Surrogate-model predictions for possibly hypothetical materials (not calculations)

| crystal | functional | remark | result |
|---|---|---|---|
| Si-Sr-O glass (cation ratio Si:Sr = 79:21) | ML-HSE06 | a learned potential made the glass | estimated electronic gap counting tail states 5.42 eV |
| amorphous Si34Ta33Sr22Ti11 oxide | ML-HSE06 | a learned potential made the glass | estimated electronic gap counting tail states 4.70 eV |
| Ta17.1Si16.4O48.6N18 glass | ML-HSE06 | a learned potential made the glass | estimated electronic gap counting tail states 3.35 eV |
| Te-Ge-Se glass (28 at.% Ge and 24 at.% Se, balance Te) | ML-HSE06 | a learned potential made the glass | estimated band gap excluding tail states 1.49 eV |
| Si-Mg-Ta-Al-O glass (cation ratio Si:Mg:Ta:Al = 38:28:25:9) | ML-HSE06 | a learned potential made the glass | estimated electronic gap counting tail states 5.15 eV |
| Si30.1La6.1Mg1.9O43.3N18.6 glass | ML-HSE06 | a learned potential made the glass | estimated electronic gap counting tail states 4.51 eV |
| Al-La-Te-O glass (cation ratio Al:La:Te = 56:34:10) | ML-r2SCAN | a learned potential made the glass | estimated electronic gap counting tail states 3.62 eV |
| amorphous Si51Al49 oxynitride with 11% N | ML-HSE06 | a learned potential made the glass | estimated electronic gap counting tail states 4.83 eV |
| amorphous As59Al41 oxynitride with 30% N | ML-r2SCAN | a learned potential made the glass | estimated electronic gap counting tail states 2.70 eV |
| amorphous Sb18Ge19Te31S32 | ML-HSE06 | a learned potential made the glass | estimated band gap excluding tail states 1.76 eV |
| Al-Mg-Si-Y-O glass (cation ratio Al:Mg:Si:Y = 79:13:5:3) | ML-r2SCAN | a learned potential made the glass | estimated electronic gap counting tail states 4.06 eV |
| amorphous Y51Si49 oxide | ML-HSE06 | a learned potential made the glass | estimated electronic gap counting tail states 5.67 eV |
| amorphous Si42Al38La20 oxide | ML-HSE06 | a learned potential made the glass | estimated electronic gap counting tail states 5.62 eV |
| amorphous Sb38Te62 | ML-r²SCAN+D3 | a learned potential made the glass | estimated band gap excluding tail states 0.93 eV |
| S-Sb-Si glass (26 at.% Sb and 15 at.% Si, balance S) | ML-HSE06 | a learned potential made the glass | estimated band gap excluding tail states 2.59 eV |
| Y-Si-O glass (cation ratio Y:Si = 75:25) | ML-HSE06 | a learned potential made the glass | estimated electronic gap counting tail states 5.27 eV |
| amorphous Sb51Y49 oxide | ML-HSE06 | a learned potential made the glass | estimated electronic gap counting tail states 4.10 eV |
| amorphous Ge36Si15Se32Te17 | ML-r²SCAN+D3 | a learned potential made the glass | estimated band gap excluding tail states 1.33 eV |
| amorphous Si63Sr37 oxide | ML-HSE06 | a learned potential made the glass | estimated electronic gap counting tail states 5.38 eV |
| Si24.8Al8.1Ti5.8O36.7N24.5 glass | ML-r2SCAN | a learned potential made the glass | estimated electronic gap counting tail states 1.98 eV |
| As-Ge-Se-Sb glass (9 at.% Ge, 7 at.% Se and 4 at.% Sb, balance As) | ML-HSE06 | a learned potential made the glass | estimated band gap excluding tail states 1.63 eV |
| Si23.5Al8.7Y2.2La1.8O60.1N3.8 glass | ML-HSE06 | a learned potential made the glass | estimated electronic gap counting tail states 5.13 eV |
| amorphous Ta45Al29As18Sr8 oxide | ML-r2SCAN | a learned potential made the glass | estimated electronic gap counting tail states 3.77 eV |
| Y18.5Si16.6Ta4.3O38.2N22.4 glass | ML-HSE06 | a learned potential made the glass | estimated electronic gap counting tail states 3.95 eV |